Compound & Symmetry & Case & Theory & Result \\
\hline
CuZr$_2$BrTe$_4$ & Pmn2$_1$ & - & ML-DFT-r2SCAN & Young modulus 37.4 GPa \\
CrFr$_2$I$_4$ & P2$_1$/c & - & ML-r²SCAN+U & zero-point energy 13.7 meV per atom \\
ZrPd5In6 & Cmmm & - & ML-DFT-r2SCAN & DOS at E$_F$ 0.344 per eV per atom \\
InCs$_3$P$_2$ & P$\bar{1}$ & - & ML-r²SCAN shifted to the HSE06 gap with spin–orbit coupling & Δn (long-wavelength limit) 0.27 \\
ScNbO$_4$ (scandium orthoniobate) & Cmc2$_1$ & (110) surface & ML-DFT-r2SCAN & estimated surface bandgap E$_g$ 3.50 eV \\
PTa3Nb2 & Cmmm & - & ML-DFT-r2SCAN & mass per unit volume 12.5 g/cm³ \\
Pr$_2$ZnS$_2$O$_{14}$Te$_2$ & P$\bar{1}$ & (011) surface & ML-DFT-r2SCAN & occupied surface-state energy relative to the VBM 0.529 eV \\
Ru2PdSn & Fm-3m & - & ML-DFT-r2SCAN & visible light transmission (VLT) through a 10 nm film 19.0 % \\
CuFe$_7$ & I4/mmm & - & ML-DFT-r2SCAN & net spin moment 2.334 μ_B/atom \\
RhCa$_6$Sr$_2$Si & Fm$\bar{3}$m & - & ML-DFT-r2SCAN & imaginary part of the interband dielectric function at 1.5 eV 12.4 \\
Cu$_3$Ti$_3$Mg$_6$Y & I$\bar{4}$m2 & - & ML-DFT-r2SCAN & maximum plasma energy ħω_p 2.65 eV \\
K2AgCoF6 & P4/mmm & - & ML-DFT-r2SCAN & asymptotic Curie temperature -273 K \\
Mg$_2$PdIr & Pmc2$_1$ & - & ML-DFT-r2SCAN & imaginary part of the interband dielectric function at 1.5 eV 25.3 \\
Au$_3$Pd$_4$CuFe$_3$Mn & P$\bar{3}$m1 & - & ML-DFT-r2SCAN & average volume per atom 14.7 Å^3/atom \\
Ru$_2$Au$_3$Zr$_3$ & Cmcm & - & ML-DFT-r2SCAN & imaginary part of the interband dielectric function at 1.25 eV 29.3 \\
SnNi$_6$Pd & Im$\bar{3}$m & - & ML-DFT-r2SCAN & ΔE$_f$ with SOC 0.00 eV/atom \\